These calculated values have been blurred a little, so none is exact

| formula | space group | case | functional | remark | result |
|---|---|---|---|---|---|
| ferroelectric orthorhombic hafnium oxide | - | pair made of a vacant oxygen site and a nitrogen dopant on an oxygen site | approximate hybrid DFT (HSE06) | a level of N_O–v_O may be missing | binding energy (positive if they attract) (N_O(-1) + v_O(-2) → N_O–v_O(-3)) 0.12 eV |
| β-gallium oxide | C2/m | pair made of a titanium dopant on a gallium site and a chlorine dopant on an oxygen site | approximate hybrid DFT (HSE06) | - | binding energy (positive if they attract) (between neutral defects) -0.39 eV |
| corundum (alumina) | - | pair made of interstitial hydrogen and a carbon dopant on an aluminum site | approximate hybrid DFT (HSE06) | - | binding energy (positive if they attract) (Fermi level at mid-gap) 2.08 eV |
| 4H-silicon carbide | P6₃mc | pair made of a vacant carbon site and a germanium dopant on a silicon site | approximate hybrid DFT (HSE06) | - | binding energy (positive if they attract) (Ge_Si(0) + v_C(-2) → Ge_Si–v_C(-2)) 0.22 eV |
| hafnium silicate | I4₁/amd | pair made of interstitial hydrogen and a lanthanum dopant on a hafnium site | approximate hybrid DFT (HSE06) | - | binding energy (positive if they attract) (between neutral defects) 6.22 eV |
| aluminum nitride | - | pair made of a sulfur dopant on a nitrogen site and a gallium dopant on an aluminum site | approximate hybrid DFT (HSE06) | - | binding energy (positive if they attract) (Ga_Al(0) + S_N(0) + e⁻ → Ga_Al–S_N(-1)) 0.95 eV |
| gallium nitride | - | pair made of an indium dopant on a gallium site and a calcium dopant on a gallium site | approximate hybrid DFT (HSE06) | - | binding energy (positive if they attract) (between neutral defects) 0.51 eV |
| diamond cubic Si | Fd-3m | Ge on Si's site next to interstitial C | approximate hybrid DFT (HSE06) | - | binding energy (positive if they attract) (Ge_Si(0) + C_i(-1) → Ge_Si–C_i(-1)) 0.06 eV |
| magnesium oxide | - | pair made of interstitial hydrogen and a vacant magnesium site | approximate hybrid DFT (HSE06) | - | binding energy (positive if they attract) (v_Mg(-1) + H_i(+1) → v_Mg–H_i(0)) 2.69 eV |
| low quartz (silica) | - | pair made of a zirconium dopant on a silicon site and a hafnium dopant on a silicon site | approximate hybrid DFT (HSE06) | - | binding energy (positive if they attract) (Hf_Si(0) + Zr_Si(0) + h⁺ → Hf_Si–Zr_Si(+1)) 0.52 eV |
| gallium arsenide | - | pair made of a sulfur dopant on an arsenic site and a gallium antisite on the arsenic site | approximate hybrid DFT (HSE06) | - | binding energy (positive if they attract) (Fermi level at the conduction band's bottom) 0.59 eV |
| IGZO | P2/m | pair made of interstitial hydrogen and a gallium antisite on the zinc site, ordered alloy structure | approximate hybrid DFT (HSE06) | - | binding energy (positive if they attract) (Ga_Zn(+1) + H_i(+1) → Ga_Zn–H_i(+2)) -0.5 eV |
| monoclinic zirconia | - | pair made of a nitrogen dopant on an oxygen site and a gallium dopant on a zirconium site | approximate hybrid DFT (HSE06) | Ga_Zr–N_O(+6) may not be converged; the host may rearrange around Ga_Zr(+2) | binding energy (positive if they attract) (Fermi level at the host's own trapped hole's level) 2.02 eV |
| h-boron nitride | P6₃/mmc | pair made of a magnesium dopant on a boron site and a carbon dopant on a nitrogen site | approximate hybrid DFT (HSE06) | - | binding energy (positive if they attract) (between neutral defects) 0.87 eV |
| cubic scandium oxide | Ia-3 | pair made of a silicon dopant on a scandium site and a magnesium dopant on a scandium site | approximate hybrid DFT (HSE06) | - | binding energy (positive if they attract) (Mg_Sc(-1) + Si_Sc(-1) → Mg_Sc–Si_Sc(-2)) 0.13 eV |
| zinc-blende GaSb | F-43m | vacancy of Ga next to a vacancy of Sb | approximate hybrid DFT (HSE06) | v_Sb can rearrange into a lower defect | binding energy (positive if they attract) (v_Ga(-3) + v_Sb(+1) → v_Ga–v_Sb(-2)) 1.42 eV |
| bixbyite In2O3 | Ia-3 | C on O's site next to Ga on In's site | approximate hybrid DFT (HSE06) | C_O–Ga_In(+6) may not be converged; C_O(+6) may not be converged | binding energy (positive if they attract) (Fermi level at mid-gap) 1.3 eV |
| C | Fd-3m | As on C's site next to B on C's site | approximate hybrid DFT (HSE06) | - | binding energy (positive if they attract) (Fermi level at the conduction band's bottom) 0.87 eV |
| cubic boron arsenide | - | pair made of a carbon dopant on an arsenic site and a beryllium dopant on a boron site | approximate hybrid DFT (HSE06) | - | binding energy (positive if they attract) (Be_B(-1) + C_As(-1) + h⁺ → Be_B–C_As(-1)) -0.13 eV |